Surrogate-model predictions

compound	method	remark	interface separation energy [J m-2]
Cu6Sn5 (110) deposited on Ta2Ni (110)	surrogate r²SCAN+rVV10	-	4.06
ZrIr3 (111) deposited on xenon (111)	surrogate r²SCAN+rVV10	this method failed a lab check: work of separation	0.32
iron monosilicide (110) deposited on silicon carbide (100) [F-43m]	surrogate r²SCAN+rVV10	-	4.82
sodium (110) deposited on Ba4Ta2O9 (10-10)	surrogate r²SCAN+rVV10	this method failed a lab check: work of separation	0.41
I4/mcm W5Si3(110) on F-43m ZnTe(110)	surrogate r²SCAN+rVV10	this method failed a lab check: work of separation	1.74
Fm-3m CaSe(100) on P-4m2 AlGaAs2(112) [zincblende (110)]	surrogate r²SCAN+rVV10	-	0.55
Im-3m Ta(100) on P-6m2 ZrTe(11-20)	surrogate r²SCAN+rVV10	-	2.64
zirconium nitride (100) deposited on praseodymium oxytelluride (101)	surrogate r²SCAN+rVV10	this method failed a lab check: work of separation	0.86